Task: estimate the ML-r2SCAN meta-GGA result for V4CoP (I422).
Answer: second-order elastic constant C44 132.5 GPa

Task: estimate the ML-r2SCAN meta-GGA result for Ba5CdO6 (C2/m).
Answer: second-order elastic constant C44 31.6 GPa

Task: estimate the ML-r2SCAN meta-GGA result for Nb3Hf (Immm).
Answer: second-order elastic constant C44 32.6 GPa

Q: What does ML-r2SCAN meta-GGA give for Os2ReW2ZrSc2 (R-3m)?
A: The second-order elastic constant C44 is 89.6 GPa.